the Sr₂PdO₃(001) (Immm)/SrZrO₃(001) (Pnma) interface, fit 3 was studied in ML-r²SCAN+rVV10 with HSE06 band edges, where its valence offset (film less substrate) equals 1.6 eV.
Pa-3 MgTe2(110) on F-43m GaAs(100) was studied in ML-r²SCAN+rVV10 with HSE06 band edges, where its valence offset (film less substrate) equals -0.4 eV.
Within ML-r²SCAN+rVV10 with HSE06 band edges, the GeS₂(001) (P2₁/c)/AlP(110) (F4̄3m) interface is found to have a valence offset (film less substrate) of -1.1 eV.
the ThS₂(001) (Pnma)/CsPbBr₃(010) (Pnma) interface was studied in ML-r²SCAN+rVV10 with HSE06 band edges, where its valence offset (film less substrate) equals -0.2 eV.
Within ML-r²SCAN+rVV10 with HSE06 band edges, the CaMg₂N₂(0001) (P3̄m1)/AgInO₂(011̄2) (R3̄m) interface is found to have a valence offset (film less substrate) of 1.0 eV.
Within ML-r²SCAN+rVV10 with HSE06 band edges, P-43m Cu3TaTe4(100) on Fm-3m NaCl(100) is found to have a valence offset (film less substrate) of 3.2 eV.
Within ML-r²SCAN+rVV10 with HSE06 band edges, P42/nmc HfO2(100) on P63/mmc GaS(0001) is found to have a valence offset (film less substrate) of -0.6 eV.
the Al₄C₃(0001) (R3̄m)/BN(110) (F4̄3m) interface was studied in ML-r²SCAN+rVV10 with HSE06 band edges, where its valence offset (film less substrate) equals 2.7 eV.
the SrTe(100) (Fm3̄m)/HfO₂(100) (P4₂/nmc) interface was studied in ML-r²SCAN+rVV10 with HSE06 band edges, where its valence offset (film less substrate) equals 3.2 eV.
P21/c La2Si2O7(011) on Ia-3 Mg3P2(110) was studied in ML-r²SCAN+rVV10 with HSE06 band edges, where its valence offset (film less substrate) equals -2.8 eV.
the BaZnOS(001) (Cmcm)/SrV₂O₆(101) (Pnma) interface was studied in ML-r²SCAN+rVV10 with HSE06 band edges, where its valence offset (film less substrate) equals 2.8 eV.
P63/mmc GaS(0001) on P63/mmc SrAgP(10-14) was studied in ML-r²SCAN+rVV10 with HSE06 band edges, where its valence offset (film less substrate) equals -2.2 eV.
Within ML-r²SCAN+rVV10 with HSE06 band edges, the CuRhO₂(011̄2) (R3̄m)/Ca₄Sb₂O(001) (I4/mmm) interface is found to have a valence offset (film less substrate) of -1.1 eV.
Within ML-r²SCAN+rVV10 with HSE06 band edges, the CoAl₂O₄(100) (Fd3̄m)/Mg₂Ge(110) (Fm3̄m) interface, fit 2 is found to have a valence offset (film less substrate) of -2.7 eV.
Within ML-r²SCAN+rVV10 with HSE06 band edges, Pnnm FeP2(101) on F-43m InP(110), fit 2 is found to have a valence offset (film less substrate) of 0.2 eV.
the Ag₂SiO₃(001) (P2₁2₁2₁)/MgSe₂(110) (Pa3̄) interface was studied in ML-r²SCAN+rVV10 with HSE06 band edges, where its valence offset (film less substrate) equals -0.6 eV.
C2/c YNbO4(010) on Pnma Ca2GeO4(100) was studied in ML-r²SCAN+rVV10 with HSE06 band edges, where its valence offset (film less substrate) equals -0.5 eV.
the LaOCl(001) (P4/nmm)/CdS(110) (F4̄3m) interface was studied in ML-r²SCAN+rVV10 with HSE06 band edges, where its valence offset (film less substrate) equals -1.4 eV.
the InAs(100) (F4̄3m)/Lu₂O₃(110) (Ia3̄) interface was studied in ML-r²SCAN+rVV10 with HSE06 band edges, where its valence offset (film less substrate) equals 2.8 eV.
Within ML-r²SCAN+rVV10 with HSE06 band edges, I4mm BaSrTi2O6(100) [perovskite (110)] on P-4m2 Si3Ge(112) [diamond structure (110)] is found to have a valence offset (film less substrate) of -3.3 eV.
Within ML-r²SCAN+rVV10 with HSE06 band edges, the Ca₃BiN(110) (Pm3̄m)/CdSe(110) (F4̄3m) interface is found to have a valence offset (film less substrate) of 1.9 eV.
R3m BaTiO3(11-20) on I-42d AgAlS2(110) was studied in ML-r²SCAN+rVV10 with HSE06 band edges, where its valence offset (film less substrate) equals -2.2 eV.
P42/mnm MgF2(101) on P213 ZrOS(100) was studied in ML-r²SCAN+rVV10 with HSE06 band edges, where its valence offset (film less substrate) equals -4.3 eV.
the YOF(0001) (R3̄m)/BeSiN₂(100) (Pna2₁) interface was studied in ML-r²SCAN+rVV10 with HSE06 band edges, where its valence offset (film less substrate) equals -1.5 eV.
Within ML-r²SCAN+rVV10 with HSE06 band edges, the CdF₂(110) (Fm3̄m)/CaBr₂(010) (Pnnm) interface is found to have a valence offset (film less substrate) of -2.9 eV.
Within ML-r²SCAN+rVV10 with HSE06 band edges, the InF₃(011̄2) (R3̄c)/CoAl₂O₄(110) (Fd3̄m) interface is found to have a valence offset (film less substrate) of -4.2 eV.
Within ML-r²SCAN+rVV10 with HSE06 band edges, the TmNiSb(100) (F4̄3m)/Cu₂CdGeTe₄(001) (I4̄2m) interface (remark: 4f levels left out) is found to have a valence offset (film less substrate) of 0.5 eV.
C2/c Nb2O5(100) on Pm-3m BaSnO3(110), fit 2 was studied in ML-r²SCAN+rVV10 with HSE06 band edges, where its valence offset (film less substrate) equals 0.2 eV.
Within ML-r²SCAN+rVV10 with HSE06 band edges, the GeSe(100) (Pnma)/CdBr₂(0001) (P6₃mc) [4H polytype] interface is found to have a valence offset (film less substrate) of 3.0 eV.
Fm-3m CdF2(110) on Pnnm Bi2O2S(021) was studied in ML-r²SCAN+rVV10 with HSE06 band edges, where its valence offset (film less substrate) equals -3.5 eV.
Within ML-r²SCAN+rVV10 with HSE06 band edges, the LaSeF(001) (P4/nmm)/Si(100) (Fd3̄m) interface, fit 3 is found to have a valence offset (film less substrate) of -1.5 eV.
Within ML-r²SCAN+rVV10 with HSE06 band edges, the Dy₂O₃(110) (Ia3̄)/CdP₂(110) (Pna2₁) interface (remark: 4f levels left out) is found to have a valence offset (film less substrate) of -2.4 eV.